Q: What does ML-DFT (r2SCAN) give for Ba3Ca21Sn8Te32 (Pm-3m)?
A: The bulk elastic modulus is 38.0 GPa.

Q: What does ML-DFT (r2SCAN) give for a (010) slab of HfTiYC₃ (hafnium titanium yttrium carbide) (Imm2)?
A: The H adsorption energy (r2SCAN) is -1.48 eV.

Q: What does ML-DFT (r2SCAN) give for Ba3SrRh2Pa2O12 (P42/mcm)?
A: The static relative permittivity is 22.3.

Task: estimate the ML-hybrid DFT (HSE06) result for silicon incorporated on the phosphorus sublattice (Si_P) in Ga₇AlP₈ (gallium aluminum phosphide) (F4̄3m) (remark: further charges may be stable).
Answer: ε(+1/0) − Ev 0.07 eV

Q: What does ML-hybrid DFT (HSE06) give for LiGaSeS (P2₁/c)?
A: The electronic contribution to the dielectric constant is 4.65.

Task: estimate the ML-DFT (r2SCAN) result for ScIr3B2 (Imma).
Answer: plasma frequency ωp 3.74 eV

Q: What does ML-hybrid DFT (HSE06) give for Lu₂Te₄O₁₁ (C2/c)?
A: The predicted band-gap energy is 4.64 eV.

Q: What does ML-DFT (r2SCAN) give for a ScRu/silicon(111) stack, with interfacial Te?
A: The interface energy per unit area is -0.49 J/m2.

Q: What does ML-r²SCAN+rVV10 give for a-K₇₂Ga₁₀H₁₈ (at.%, ρ = 2.000 g/cm³) (remark: a learned potential made the glass)?
A: The Young modulus is 18.9 GPa.

Q: What does ML-DFT (r2SCAN) give for the (011) surface of La2CuScS5 (Pnma) (from the bulk band edges)?
A: The ionisation energy is 5.10 eV.

Q: What does ML-r²SCAN with hybrid band edges give for a-Sr₀.₇Sc₀.₃O₀.₉₉N₀.₁₁ in contact with silicon (remark: a learned potential made the glass; this method failed a lab check)?
A: The conduction band offset (Sr₀.₇Sc₀.₃O₀.₉₉N₀.₁₁ minus Si) is 0.99 eV.

Q: What does ML-r²SCAN+rVV10 give for Ga₇As₃O₁₈ (P2/m)?
A: The bulk elastic modulus is 197 GPa.

Q: What does ML-DFT (r2SCAN) give for a (001) slab of Cr₂MnAl intermetallic (Immm)?
A: The specific surface energy is 1.98 J/m2.

Task: estimate the ML-DFT (r2SCAN) result for the (101) surface of BaLaGaO4 (P212121).
Answer: specific surface energy 1.03 J/m2

Task: estimate the ML-r²SCAN on a learned potential's paths result for silver vacancy diffusion in La₄Pr₂Ti₆Ag₆Ge₃O₃₀ (P2₁/c) (ion charge: 1, path: the easiest).
Answer: barrier height for migration 0.79 eV

Q: What does ML-r²SCAN+rVV10 give for CsKGa₂Br₈ (cesium potassium gallium bromide) (R3̄)?
A: The hole effective mass is 8.2 m0.

Task: estimate the ML-r²SCAN, averaged at 300 K, over all directions result for K2NiF4-type Ba₂ZrS₄.
Answer: average effective mass of holes 1.08 m0

Q: What does ML-DFT (r2SCAN) give for a (010) slab of KAlS₂ (potassium aluminum sulfide) (C2/c)?
A: The r²SCAN adsorption energy of HCOO is 0.05 eV.

Task: estimate the ML-DFT (r2SCAN) result for Sr₂MnAu₄Ge₃ (strontium manganese gold germanide) (P4̄m2).
Answer: plasma frequency ωp 3.61 eV

Q: What does ML-r²SCAN+rVV10 give for Pd(111) on LaGaO3(100) (orthorhombic perovskite structure) (remark: this method failed a lab check)?
A: The separation work is 1.42 J/m2.

Q: What does ML-DFT (r2SCAN) give for Y₂Pt₆AlGe (yttrium platinum aluminum germanide) (C2/m)?
A: The plasma frequency ωp is 3.52 eV.

Task: estimate the ML-DFT (r2SCAN) result for Mg₂GaPd₄Pt intermetallic (Fm3̄m).
Answer: ρ(300 K) 8.0 μΩ cm

Q: What does ML-r²SCAN+rVV10 give for a ruthenium(101̄0) contact to bismuth oxychloride monolayer?
A: The rigid work of separation is 0.71 J/m2.

Q: What does ML-DFT (r2SCAN) give for Bi₁₆O₂₅ (bismuth oxide) (P1) (remark: without LO-TO splitting)?
A: The highest optical phonon frequency at Γ is 685 cm-1.